As4 Be2 Si1 Sn1 [Pmn2_1, No. 31] by ML-r2SCANh → electronic permittivity 10.0
Ta in Ru at 600 K by ML-r²SCAN → free energy of segregation to grain boundaries -0.26 eV
C16H19OP [Pc, No. 7] by ML-r2SCAN+rVV10 → mean electron mass 5.6 m_e
monolayer TiS3 on Zn(10-10) by ML-r2SCAN+rVV10 → unrelaxed work of separation 0.45 J/m²
Ir2 V1 [Immm, No. 71], (103) face by ML-r²SCAN → surface energy 2.72 J/m2
N10 Te3 Zn2 Zr8 [P2_1/m, No. 11] by ML-r²SCAN → shear modulus 41.1 GPa
Al1 Fe2 Si2 [Pbcm, No. 57] by ML-r²SCAN → bulk modulus 175 GPa
Mn1 O9 Sr3 Ta2 [C2/m, No. 12] by ML-r2SCAN+U → mean electron mass 0.94 m_e
RbCrMo2O8 [P-3m1] by ML-r2SCAN+U → estimated band gap 3.04 eV
Ba1 Ca1 Eu1 O6 V1 [P-1, No. 2] by ML-r²SCAN → hole mass 7.6 m_e
amorphous Ta65Y35 oxide by ML-r2SCAN with HSE06's shift (remark: a learned potential made the glass; this method failed a lab check) → estimated Tauc gap 4.86 eV
Cr3 N1 Sn1 [P-4m2, No. 115], (110) face by ML-r²SCAN → work function 4.11 eV
Cu2 Ge1 S4 Sr1 [P3_221, No. 154] by ML-r²SCAN (remark: without LO-TO splitting) → top optical phonon 407 cm-1
As2 Te3 [R-3m, No. 166], paired As-on-Te and Te-on-As antisites, charge: 0 by ML-r2SCAN+rVV10 → energy to exchange two nearby atoms 0.51 eV
Au3 K3 Sb2 [R-3m, No. 166] by ML-r²SCAN → estimated band gap 1.18 eV
ZnI2 (2L) by ML-r2SCAN+rVV10 (remark: this method failed a lab check) → work of separation 0.189 J/m²
Ge1 N4 Si1 Zn2 [P2_1, No. 4], (101) face by ML-r²SCAN → ionization energy 5.45 eV
Ca1 F1 Ga1 O4 Si1 [C2/c, No. 15] by ML-r2SCANh (remark: without LO-TO splitting) → top optical phonon 993 cm-1
Co on AlN(000-1) by ML-r²SCAN → interface energy 3.29 J/m²
Fm-3m KCl(100) on I4/mmm Sr4Sb2O(001) by ML-r2SCAN+rVV10 with HSE06 band edges → valence offset (film less substrate) -4.60 eV
Zr5Pd2In4 [Pbam], In and Pd on each other's sites, charge: 0 by ML-r²SCAN → energy to exchange two nearby atoms 1.06 eV
L21 TbCu2In, neutral missing Cu atom, Cu-rich chemical potentials by ML-r²SCAN → defect formation energy 0.15 eV
Pt1 Si1 Ta1 [Pnma, No. 62], (001) face by an ML model of the study of adsorption in HSE06 (starting from r2SCAN's structures) → adsorption energy of OH by HSE06 -1.39 eV
Hf2N2Se [P63/mmc] by ML-r²SCAN → electronic permittivity 8.5